Output of a DFT surrogate for known or invented materials.

BaFO$_2$ (space group Cmcm), migration of the O interstitial, ion charge: -2, path: the easiest
functional: ML-r2SCAN+U on a learned potential's paths
migration energy barrier: 0.7 eV

BaB2S4 (space group Cccm), at 300 K
functional: ML-r2SCAN
phonon thermal conductivity of the isotopically pure crystal: 8 W m-1 K-1

P21/m In6S7(001) on Pm-3m TlCl(110), fit 3
functional: ML-r2SCAN+rVV10 with HSE06 band edges
E$_v$(film) - E$_v$(substrate): 1.2 eV

Sr$_4$PAsTe (space group Cmcm)
functional: ML-r2SCAN+rVV10
predicted bandgap: 1.2 eV

Co$_4$Si (cobalt silicide) (space group I4/m)
functional: ML-r2SCAN
ΔH$_f$: -0.1 eV/atom

CuGeO$_3$ (space group R$\bar{3}$), neutral O vacancy, O-rich conditions
functional: ML-r2SCAN
formation energy: 3.4 eV

NiZrO3 (space group Pnma), (140) surface
functional: ML-r2SCAN+rVV10
surface energy σ: 1.7 J m-2

Sn-Pd-Au compound Sn$_4$PdAu$_2$ (space group R$\bar{3}$m)
functional: ML-r2SCAN
unscreened plasma frequency: 6.4 eV